Machine-learning estimates, not calculations

At the surrogate r²SCAN+rVV10 level, cubic Laves phase YRh₂(111) deposited on hexagonal magnesium(0001) shows an interfacial work of separation of 2.35 J/m2. According to surrogate r²SCAN+rVV10, cubic scandium dodecaboride (110) deposited on cubic silicon(110) (remark: this method failed a lab check: work of separation) has an interfacial work of separation of 3.43 J/m2. At the surrogate r²SCAN+rVV10 level, bct indium(101) deposited on orthorhombic magnesium heptaboride (001) (remark: this method failed a lab check: work of separation) shows an interfacial work of separation of 1.84 J/m2. According to surrogate r²SCAN+rVV10, lanthanum(111) bonded to zirconia(1̄11) (baddeleyite structure) (remark: this method failed a lab check: a work of adhesion's change between two substrates) has an interfacial work of separation of 1.54 J/m2. At the surrogate r²SCAN+rVV10 level, cubic CoGa(110) deposited on cubic lanthanum(111) shows an interfacial work of separation of 2.79 J/m2. According to surrogate r²SCAN+rVV10, cubic V₃Sb(110) deposited on chalcopyrite copper aluminum ditelluride (110) (remark: this method failed a lab check: work of separation) has an interfacial work of separation of 2.95 J/m2. At the surrogate r²SCAN+rVV10 level, body-centered cubic sodium(110) deposited on rhombohedral double perovskite Ba₂BiSbO₆(101̄4) (remark: this method failed a lab check: work of separation) shows an interfacial work of separation of 1.03 J/m2. According to surrogate r²SCAN+rVV10, tetragonal HgCdTe₂(112) [zincblende (110)] deposited on trigonal SrMg₂N₂(0001) has an interfacial work of separation of 0.51 J/m2. At the surrogate r²SCAN+rVV10 level, hexagonal NdGa₂(0001) deposited on orthorhombic Pd₃B(010) shows an interfacial work of separation of 3.36 J/m2. According to surrogate r²SCAN+rVV10, palladium(001) bonded to yttrium disilicate (111) (thortveitite type) (remark: this method failed a lab check: a work of adhesion's change between two substrates) has an interfacial work of separation of 0.99 J/m2. According to surrogate r²SCAN+rVV10, monoclinic Pt₃Si(101̄) deposited on monoclinic yttrium tantalate (001) (remark: this method failed a lab check: work of separation) has an interfacial work of separation of 1.21 J/m2. According to surrogate r²SCAN+rVV10, orthorhombic Cu₂SnTe₃(101) deposited on rhombohedral antimony(0001) has an interfacial work of separation of 0.51 J/m2. At the surrogate r²SCAN+rVV10 level, cubic Sc₃InN(110) deposited on orthorhombic AlInN₂(010) [wurtzite (10-10)] (remark: this method failed a lab check: work of separation) shows an interfacial work of separation of 2.62 J/m2. According to surrogate r²SCAN+rVV10, orthorhombic Li₂PdO₂(011) deposited on monoclinic nickel phosphorus trisulfide (001) has an interfacial work of separation of 0.45 J/m2. According to surrogate r²SCAN+rVV10, Pnma YF3(010) on Fm-3m Mg2Ge(110) has an interfacial work of separation of 0.91 J/m2. At the surrogate r²SCAN+rVV10 level, tetragonal rubidium tetrafluoroaluminate (100) deposited on enargite-type copper selenophosphate (110) shows an interfacial work of separation of 0.29 J/m2. According to surrogate r²SCAN+rVV10, rhodium(111) bonded to Co-terminated cobalt monosilicide (111) (FeSi type) (remark: this method has passed no lab check, and failed one on pairs that react) has an interfacial work of separation of 4.25 J/m2. At the surrogate r²SCAN+rVV10 level, tetragonal yttrium disilicide (101) deposited on face-centered cubic aluminum(111) shows an interfacial work of separation of 1.65 J/m2. At the surrogate r²SCAN+rVV10 level, titanium aluminide (101) bonded to titanium carbide (001) (rock salt type) (remark: this method has passed no lab check, and failed one on pairs that react) shows an interfacial work of separation of 2.89 J/m2. At the surrogate r²SCAN+rVV10 level, P6/mmm TiB2(10-11) on I41/amd BaCu2O2(101) (remark: this method failed a lab check: work of separation) shows an interfacial work of separation of 1.29 J/m2. At the surrogate r²SCAN+rVV10 level, tetragonal molybdenum dioxide (100) deposited on silica(100) [I4̄2d] (remark: this method failed a lab check: work of separation) shows an interfacial work of separation of 2.63 J/m2. At the surrogate r²SCAN+rVV10 level, MgCu2-type HfMo₂(110) deposited on trigonal dititanium oxide (011̄1) shows an interfacial work of separation of 3.5 J/m2. According to surrogate r²SCAN+rVV10, NaCl-type lithium iodide (100) deposited on zinc-blende boron nitride (110) has an interfacial work of separation of 0.26 J/m2. According to surrogate r²SCAN+rVV10, Pmmn Cu3Al(100) on P63/mmc Pt2B(10-10) has an interfacial work of separation of 3.3 J/m2.